an ML model of a dielectric-dependent hybrid + SOC predicts that the junction between KNbO₃ and BiScO₃ on a (001) KTaO₃ substrate (remark: this method failed a lab check) has a conduction band step from KNbO₃ to BiScO₃ of 1.33 eV.

an ML model of a dielectric-dependent hybrid + SOC predicts that the junction between KTaₓSb₁₋ₓO₃ (x = 0.5) and KTaₓNb₁₋ₓO₃ (x = 0.5) on a (001) KTaO₃ substrate (remark: this method failed a lab check) has a conduction band step from KTa₀.₅Sb₀.₅O₃ to KTa₀.₅Nb₀.₅O₃ of -1.31 eV.

an ML model of a dielectric-dependent hybrid + SOC predicts that NaSbO3/Ba0.5Sr0.5Zr0.75Sn0.25O3 on La0.5Bi0.5In0.5Y0.5O3(001) (remark: this method failed a lab check) has a conduction band step from NaSbO₃ to Ba₀.₅Sr₀.₅Zr₀.₇₅Sn₀.₂₅O₃ of 3.42 eV.

an ML model of a dielectric-dependent hybrid + SOC predicts that the junction between BiScO₃ and BiGaₓLu₁₋ₓO₃ (x = 0.5) on a (001) Sr₀.₅Pb₀.₅Zr₀.₇₅Sn₀.₂₅O₃ substrate (remark: this method failed a lab check) has a conduction band step from BiScO₃ to BiGa₀.₅Lu₀.₅O₃ of 0.19 eV.

an ML model of a dielectric-dependent hybrid + SOC gives BiAl0.25Lu0.75O3/KTaO3 on CaSnO3(001) (remark: this method failed a lab check) a conduction band step from BiAl₀.₂₅Lu₀.₇₅O₃ to KTaO₃ of -0.74 eV.

an ML model of a dielectric-dependent hybrid + SOC predicts that the junction between LaₓBi₁₋ₓScO₃ (x = 0.5) and KₓAg₁₋ₓSbO₃ (x = 0.5) on a (001) SrTiO₃ substrate (remark: this method failed a lab check) has a conduction band step from La₀.₅Bi₀.₅ScO₃ to K₀.₅Ag₀.₅SbO₃ of -3.09 eV.

an ML model of a dielectric-dependent hybrid + SOC gives the junction between LaScO₃ and SrHfₓSn₁₋ₓO₃ (x = 0.5) on a (001) K₀.₅Ag₀.₅NbO₃ substrate (remark: this method failed a lab check) a conduction band step from LaScO₃ to SrHf₀.₅Sn₀.₅O₃ of 0.07 eV.

an ML model of a dielectric-dependent hybrid + SOC predicts that β-Al1.25In0.5Ga0.25O3/β-Al0.75Ga1.25O3 on β-Ga2O3(001) (remark: this method failed a lab check) has a conduction band step from β-Al₁.₂₅In₀.₅Ga₀.₂₅O₃ to β-Al₀.₇₅Ga₁.₂₅O₃ of 0.18 eV.